Cs2GeO3 [Cmcm] | ML-HSE | predicted E_gap 5.00 eV